Estimated by a model fitted to DFT

[ML-r2SCAN+rVV10] Pnma PtGe(101) on R-3m GeSb2Te4(0001) (remark: this method failed a lab check: work of separation): work of separation W_sep = 0.92 J m⁻²